Estimated by a model fitted to DFT

| crystal | theory | remark | work per unit area to separate the interface into two free surfaces [J m⁻²] |
|---|---|---|---|
| Cmcm FeAl6(001)/P4_2/mnm TiO2(110) | ML-r²SCAN+rVV10 | this method failed a lab check: work of separation | 1.7 |
| P-3m1 PtSe2(0001)/F-43m CuCl(111)A | ML-r²SCAN+rVV10 | this method failed a lab check: work of separation | 0.3 |